According to ML-r²SCAN, an AuGa/InAlAs2(110) stack has an interface energy of 0.6 J/m². At the ML-DD-RSH-CAM level, C on H's site in C2H7NS in Cc (remark: further charges may be stable) shows a transition level above valence band (+1/0) of 3.0 eV. At the ML-r2SCAN+U level, orthorhombic AcNiPuO6 in No. 46 (remark: without LO-TO splitting) shows a top optical phonon of 724 cm⁻¹. At the ML-r²SCAN level, Mn2GeS3 in Imm2 (at 300 K) shows an isotopically pure lattice thermal conductivity of 3.1 W/(m K). According to ML-r²SCAN, the (11-21) surface of Mg3In2B2 in P-6m2 has a work function of 3.7 eV. According to ML-r²SCAN, the (10-1) surface of Na2RbNbO4 in P2/c has a surface energy of 0.5 J/m². According to ML-r²SCAN, the (100) surface of Y2Ni4MnS5 in Cmmm has a work function of 4.2 eV. At the ML-r2SCAN+rVV10 level, the (11-3) surface of monoclinic NaRe2O2F6 in No. 12 shows a surface energy of 0.6 J/m².